# Surrogate-model predictions for materials that may not exist

Calculations on CuBiO2 [P6_3/mmc, hexagonal] with ML-r2SCAN shifted to the HSE06 gap yield an index of refraction for c-polarized light (589 nm) of 2.48. Calculations on K3P4 [Fdd2, orthorhombic] with ML-r2SCAN+rVV10 shifted to the HSE06 gap yield an index of refraction for c-polarized light (589 nm) of 2.74. Calculations on LaTlSe4 [P4/nbm, tetragonal] with ML-r2SCAN+rVV10 shifted to the HSE06 gap yield an index of refraction for c-polarized light (589 nm) of 3.05. With ML-r2SCAN+rVV10 shifted to the HSE06 gap, we obtain for CsRbZn2AsP [Pnma] an index of refraction for c-polarized light (589 nm) of 2.78.